{"formula": "trigonal In2CaC2(10-11) surface", "sg": "P-3m1, No. 164", "xc": "ML-r2SCAN meta-GGA", "ionization potential [eV]": 3.49}
{"formula": "monoclinic Ca3As2O8(010) surface", "sg": "P2_1/c, No. 14", "xc": "ML-r2SCAN meta-GGA", "ionization potential [eV]": 6.88}
{"formula": "tetragonal PaCu2CsO4(310) surface", "sg": "I4/mcm, No. 140", "xc": "ML-r2SCAN meta-GGA", "ionization potential [eV]": 3.70}
{"formula": "tetragonal SiPoS4(100) surface", "sg": "I4_1/amd, No. 141", "xc": "ML-r2SCAN meta-GGA", "ionization potential [eV]": 6.39}
{"formula": "trigonal VMg2O3(10-12) surface", "sg": "P-3m1, No. 164", "xc": "ML-r²SCAN+U", "ionization potential [eV]": 2.12}
{"formula": "Rb2GeS3", "sg": "P-1", "case": "(010) surface", "xc": "ML-r2SCAN meta-GGA", "ionization potential [eV]": 4.48}
{"formula": "YAuSe2", "sg": "Cm", "case": "(112) surface", "xc": "ML-r2SCAN meta-GGA", "ionization potential [eV]": 5.38}
{"formula": "tetragonal PrLi2BO4(110) surface", "sg": "I-42m, No. 121", "xc": "ML-r2SCAN meta-GGA", "remark": "4f levels left out", "ionization potential [eV]": 5.06}